Approximate values from a learned model (not calculations)

Calculations on Fd-3m LiGa(110) on Fm-3m Ar(111) with ML-r2SCAN+rVV10 (remark: this method failed a lab check) yield a work of separation per unit area of 0.12 J m-2. With ML-DFT-HSE06, we obtain for lanthanum dititanate (110) [C2/m, monoclinic] (from the bulk band edges) an E_vac − E_VBM of 7.30 eV. Calculations on 1L-GaTe on an Ir(111) electrode with ML-r2SCAN+rVV10 yield a work per unit area to rigidly separate the interface of 1.23 J m-2. Calculations on HgScMgYLi2Te6 [I4/m, tetragonal] with ML-r2SCAN+rVV10 yield a hole effective mass of 0.50 m0. Calculations on In–As–S glass (7 at.% In, 33 at.% As and 60 at.% S) with ML-r2SCAN+rVV10 (remark: a learned potential made the glass) yield a mass density of 3.31 g/cm³. With ML-DFT-r2SCAN, we obtain for Al7Ti3Si2 [Immm, orthorhombic] a room-temperature resistivity of 21.2 micro-ohm cm. Calculations on the In0.4375Ga0.5625As–Hg0.6875Mg0.3125Se heterointerface (substrate: CdS0.375Se0.625(001)) with ML-HSE06 with spin–orbit coupling (remark: this method failed a lab check) yield a band offset CBM(Hg0.6875Mg0.3125Se) − CBM(In0.4375Ga0.5625As) of -0.30 eV. Calculations on P21/c Co2Al9(001) on Pbam Bi2Al4O9(010) with ML-r2SCAN+rVV10 (remark: this method failed a lab check) yield a work of separation per unit area of 1.89 J m-2. With an ML model of a learned potential, we obtain for SiAlOx glass (Si:Al = 80:20) a mass density of 2.25 g/cm³. With ML-r2SCAN+rVV10, we obtain for SnScCuBr3 [Cmcm, orthorhombic] a hole effective mass of 1.12 m0. With ML-r2SCAN+rVV10, we obtain for CrTa2AsH2 (110) [Pca21, orthorhombic] a WF of 4.22 eV. With an ML model of the study of adsorption in HSE06+D4 (starting from r2SCAN's structures), we obtain for Bi4SeTi2 (0001) [R-3m, rhombohedral] a HSE06-D4 adsorption energy of OH of 0.48 eV. With ML-r2SCAN+rVV10 with HSE06 band edges, we obtain for 1L-ZrSe2 on a Re(0001) electrode (remark: this method failed a lab check) an n-type SBH of 0.30 eV. Calculations on Zn–Te glass (9 at.% Zn and 91 at.% Te) with ML-r2SCAN+rVV10 (remark: a learned potential made the glass) yield a mass density of 5.70 g/cm³. With ML-r2SCAN+rVV10 with HSE06 band edges, we obtain for vanadium at the cadmium position in Cd4TeSe2S [I-42m, tetragonal] (at the allowed chemical potentials that minimize its formation energy) (remark: further charges may be stable) a formation energy for E_F in the middle of the band gap of 1.02 eV. Calculations on MgMnHI3 [P21/c] (at 300 K) with ML-r2SCAN+U yield a phonon thermal conductivity of the isotopically pure crystal of 1.07 W m⁻¹ K⁻¹.